Estimated by a model fitted to DFT

With surrogate r2SCAN+rVV10, we obtain for monoclinic Nb2Se(001) deposited on tetragonal Sr4As2O(001) (remark: this method failed a lab check: work of separation) a work of separation W_sep of 0.76 J m⁻².
With surrogate r2SCAN+rVV10, we obtain for TaN(10-11) [P-6m2] deposited on tetragonal Mo2N(100) a work of separation W_sep of 4.04 J m⁻².
Calculations on orthorhombic BeSiN2(010) deposited on tetragonal TeO2(101) with surrogate r2SCAN+rVV10 yield a work of separation W_sep of 2.33 J m⁻².
Calculations on Fd-3m LaPt2(110) on R-3m Ba3As2O8(01-12) with surrogate r2SCAN+rVV10 (remark: this method failed a lab check: work of separation) yield a work of separation W_sep of 1.3 J m⁻².